Surrogate-model predictions

* Li(110) (Im-3m)/Ti3O(10-10) (P-31c) stack: estimated r2SCAN+rVV10 work of separation 1.79 J/m²
* Fm-3m Cs2PtCl6(110) on P63mc CdS(11-20): estimated r2SCAN+rVV10 work of separation 0.18 J/m²
* P4/mbm Mo3B2(201) on P63/mmc WSe2(0001): estimated r2SCAN+rVV10 (remark: this method failed a lab check: work of separation) work of separation 0.86 J/m²
* RhTe(10-10) (P63/mmc)/GaF3(10-14) (R-3c) stack: estimated r2SCAN+rVV10 (remark: this method failed a lab check: work of separation) work of separation 0.37 J/m²